Surrogate-model predictions

Within ML-DFT-HSE06, the Cd-Be pair (Cd_{Zr}–Be_{Zr}) in monoclinic HfZrO₄ (#7) (ordered alloy structure) is found to have a binding energy of the complex (positive means attraction) for Be_{Zr}⁺ + Cd_{Zr}⁰ → (Be_{Zr}-Cd_{Zr})⁺ of 1.33 eV. Mo on Zr's site next to interstitial Si in ZrSiO4 (I41/amd) was studied in surrogate DFT-HSE06, where its binding energy of the complex (positive means attraction) for Mo_{Zr}²⁺ + Siᵢ⁴⁺ → (Mo_{Zr}-Siᵢ)⁶⁺ equals -2.6 eV. Al on Si's site next to interstitial Cr in 3C-SiC (F-43m) was studied in estimated DFT-HSE06, where its binding energy of the complex (positive means attraction) for neutral pair from neutral constituents equals 2.72 eV. Within surrogate DFT-HSE06, Ag on Si's site next to interstitial Cu in α-quartz SiO2 (P3221) is found to have a binding energy of the complex (positive means attraction) for Ag_{Si}²⁻ + Cuᵢ⁺ → (Ag_{Si}-Cuᵢ)⁻ of 3.4 eV. Within surrogate DFT-HSE06, the vacancy-Ge pair (Vac_{O}–Ge_{Mg}) in periclase (MgO) is found to have a binding energy of the complex (positive means attraction) for neutral pair from neutral constituents of 1.19 eV. As on Se's site next to interstitial Cl in 2H-WSe2 (P63/mmc) was studied in ML-DFT-HSE06, where its binding energy of the complex (positive means attraction) for EF at midgap equals 0.86 eV. Within ML-DFT-HSE06, the F-As pair (F_{O}–As_{Al}) in sapphire (Al₂O₃) is found to have a binding energy of the complex (positive means attraction) for neutral pair from neutral constituents of 3.09 eV. Within ML-estimated DFT-HSE06, the W-W pair (W_{Hf}–W_{Hf}) in monoclinic HfO₂ (#14) is found to have a binding energy of the complex (positive means attraction) for W_{Hf}⁻ + W_{Hf}⁻ + e⁻ → (W_{Hf}-W_{Hf})³⁻ of 0.33 eV. Within ML-predicted DFT-HSE06, P on Si's site next to interstitial Cr in diamond cubic Si (Fd-3m) is found to have a binding energy of the complex (positive means attraction) for P_{Si}⁺ + Crᵢ⁰ → (P_{Si}-Crᵢ)⁺ of 0.13 eV. Within ML-predicted DFT-HSE06, the Na-Fe pair (Naᵢ–Feᵢ) in beta-Ga₂O₃ is found to have a binding energy of the complex (positive means attraction) for EF at the CBM of 0.16 eV. Within ML-predicted DFT-HSE06, the Na-S pair (Naᵢ–S_{O}) in c-In₂O₃ is found to have a binding energy of the complex (positive means attraction) for S_{O}⁴⁺ + Naᵢ⁺ → (S_{O}-Naᵢ)⁵⁺ of -1.11 eV. Within ML-DFT-HSE06, the vacancy-P pair (Vac_{O}–P_{Zn}) in monoclinic InGaZnO₄ (#10) (ordered alloy structure) is found to have a binding energy of the complex (positive means attraction) for P_{Zn}³⁺ + Vac_{O}²⁺ → (P_{Zn}-Vac_{O})⁵⁺ of -1.21 eV. The vacancy-W pair (Vac_{Si}–W_{Si}) in sinoite (Si₂N₂O) was studied in ML-predicted DFT-HSE06, where its binding energy of the complex (positive means attraction) for W_{Si}⁺ + Vac_{Si}⁻ → (W_{Si}-Vac_{Si})⁰ equals 3.65 eV. Within surrogate DFT-HSE06, Mg on Al's site next to interstitial H in zinc-blende AlAs (F-43m) is found to have a binding energy of the complex (positive means attraction) for Mg_{Al}⁻ + Hᵢ⁺ → (Mg_{Al}-Hᵢ)⁰ of 0.75 eV. Within surrogate DFT-HSE06, the Li-Si pair (Liᵢ–Si_{Ga}) in wurtzite GaN is found to have a binding energy of the complex (positive means attraction) for Si_{Ga}⁺ + Liᵢ⁺ → (Si_{Ga}-Liᵢ)²⁺ of -0.5 eV. As on Zr's site next to Na on Zr's site in monoclinic ZrO2 (P21/c) was studied in ML-predicted DFT-HSE06, where its binding energy of the complex (positive means attraction) for As_{Zr}⁺ + Na_{Zr}⁻ → (As_{Zr}-Na_{Zr})⁰ equals 0.97 eV. Within ML-estimated DFT-HSE06, K on Ge's site next to Mg on Ge's site in alpha-quartz GeO2 (P3121) is found to have a binding energy of the complex (positive means attraction) for K_{Ge}⁻ + Mg_{Ge}⁻ → (K_{Ge}-Mg_{Ge})²⁻ of 2.24 eV. Te on O's site next to interstitial Li in hexagonal La2O3 (P-3m1) was studied in surrogate DFT-HSE06, where its binding energy of the complex (positive means attraction) for Te_{O}⁴⁺ + Liᵢ⁺ → (Te_{O}-Liᵢ)⁵⁺ equals -0.11 eV. Within estimated DFT-HSE06, C on O's site next to Nb on Al's site in rhombohedral LaAlO3 (R-3c) is found to have a binding energy of the complex (positive means attraction) for C_{O}⁻ + Nb_{Al}²⁺ → (C_{O}-Nb_{Al})⁺ of 1.25 eV. Nb on Ga's site next to Si on In's site in CuAu-I ordered InGaAs2 (P-4m2) (an ordered alloy) was studied in ML-estimated DFT-HSE06, where its binding energy of the complex (positive means attraction) for Nb_{Ga}⁰ + Si_{In}⁺ → (Nb_{Ga}-Si_{In})⁺ equals 0.07 eV. The Zn-Sr pair (Zn_{Y}–Sr_{Y}) in bixbyite Y₂O₃ was studied in ML-predicted DFT-HSE06, where its binding energy of the complex (positive means attraction) for Sr_{Y}⁻ + Zn_{Y}³⁻ → (Sr_{Y}-Zn_{Y})⁴⁻ equals -0.6 eV. The Ta-N pair (Ta_{Zn}–N_{O}) in wurtzite ZnO (#186) was studied in ML-estimated DFT-HSE06, where its binding energy of the complex (positive means attraction) for N_{O}⁻ + Ta_{Zn}²⁺ → (N_{O}-Ta_{Zn})⁺ equals 1.64 eV. Cl on O's site next to Si on O's site in HfSiO4 (I41/amd) was studied in ML-DFT-HSE06, where its binding energy of the complex (positive means attraction) for Cl_{O}⁺ + Si_{O}⁶⁺ → (Cl_{O}-Si_{O})⁷⁺ equals -1.68 eV. The Li-Sb pair (Liᵢ–Sb_{Si}) in zincblende SiGe (#216) (ordered alloy structure) was studied in ML-DFT-HSE06, where its binding energy of the complex (positive means attraction) for Sb_{Si}⁺ + Liᵢ⁺ → (Sb_{Si}-Liᵢ)²⁺ equals -0.28 eV. The Li-Re pair (Liᵢ–Re_{Ga}) in zincblende GaAs (#216) was studied in ML-predicted DFT-HSE06, where its binding energy of the complex (positive means attraction) for EF at midgap equals 0.17 eV. Within surrogate DFT-HSE06, the F-B pair (Fᵢ–B_{Ge}) in diamond-cubic Ge (#227) is found to have a binding energy of the complex (positive means attraction) for B_{Ge}⁻ + Fᵢ⁺ → (B_{Ge}-Fᵢ)⁰ of 0.72 eV. Within ML-estimated DFT-HSE06, the Mg-Cl pair (Mg_{Sc}–Cl_{O}) in C-type Sc₂O₃ is found to have a binding energy of the complex (positive means attraction) for Cl_{O}⁺ + Mg_{Sc}⁻ → (Cl_{O}-Mg_{Sc})⁰ of 1 eV. The F-Mg pair (Fᵢ–Mg_{Ti}) in anatase TiO₂ was studied in ML-estimated DFT-HSE06, where its binding energy of the complex (positive means attraction) for Mg_{Ti}²⁻ + Fᵢ⁻ → (Mg_{Ti}-Fᵢ)³⁻ equals 0.09 eV. Within ML-DFT-HSE06, the K-P pair (Kᵢ–P_{C}) in diamond (C) is found to have a binding energy of the complex (positive means attraction) for P_{C}⁺ + Kᵢ⁺ → (P_{C}-Kᵢ)²⁺ of -1.4 eV. The Nb-Ca pair (Nb_{Zn}–Ca_{Zn}) in zincblende ZnS (#216) was studied in estimated DFT-HSE06, where its binding energy of the complex (positive means attraction) for Ca_{Zn}⁰ + Nb_{Zn}⁰ → (Ca_{Zn}-Nb_{Zn})⁰ equals 0.12 eV. Within ML-predicted DFT-HSE06, the Mn-Ca pair (Mnᵢ–Ca_{Al}) in wurtzite AlN is found to have a binding energy of the complex (positive means attraction) for neutral pair from neutral constituents of 3.21 eV.